{"compound": "YLuO2Se", "space_group": "P21/m, monoclinic", "method": "ML-r²SCAN", "ε(0)": 14.4}
{"compound": "In3AsSe3", "space_group": "Pm, monoclinic", "method": "ML-r²SCAN and r²SCAN+rVV10", "ε(0)": 12.2}
{"compound": "ZnSbAgTeSe3", "space_group": "I222, orthorhombic", "method": "ML-r²SCAN and r²SCAN+rVV10", "ε(0)": 12.6}
{"compound": "KTaSiS5", "space_group": "P-1, triclinic", "method": "ML-r²SCAN", "ε(0)": 21.2}
{"compound": "Zn3Sn3Te2Se7", "space_group": "Cc, monoclinic", "method": "ML-r²SCAN and r²SCAN+rVV10", "ε(0)": 11.7}
{"compound": "Y3Zn2Cu3Ni2O13", "space_group": "P2/c, monoclinic", "method": "ML-PBEsol+U", "ε(0)": 19.0}
{"compound": "MgCuP", "space_group": "P63mc", "method": "ML-r²SCAN", "ε(0)": 22.8}
{"compound": "MnGaSnO5", "space_group": "Pnnm, orthorhombic", "method": "ML-r²SCAN+U and HSE06", "ε(0)": 9.9}